Estimated by a model fitted to DFT

When Be on Mo's site next to a vacancy of S in 2H-MoS2 (P63/mmc) is calculated with ML-estimated DFT-HSE06 (remark: shallow levels aren't counted), the (-1/-2) CTL above the VBM is 0.97 eV.